A fitted model's guesses for known or invented materials (not simulated directly):

When glassy silicon-arsenic-antimony-selenium-sulfur (18 at.% Si, 11 at.% As, 17 at.% Sb, 38 at.% Se and 16 at.% S) is calculated with ML-r2SCAN+D3 (remark: a learned potential made the glass), the ΔE_form is -0.29 eV/atom. We ran an ML model of a dielectric-dependent hybrid + SOC on K0.5Ag0.5NbO3/La0.5Bi0.5AlO3 on SrHf0.5Ti0.5O3(001) (remark: this method failed a lab check) and found that its electron barrier from K₀.₅Ag₀.₅NbO₃ into La₀.₅Bi₀.₅AlO₃ is 1.30 eV. When In0.5625Al0.4375P/AlAs on GaAs0.75Sb0.25(001) is calculated with ML-HSE06 + SOC (remark: this method failed a lab check), the hole barrier from In₀.₅₆₂₅Al₀.₄₃₇₅P into AlAs is -0.18 eV. We ran ML-r2SCAN on IrLaNiZn₂ (#129) and found that its plasma frequency ωp is 3.49 eV.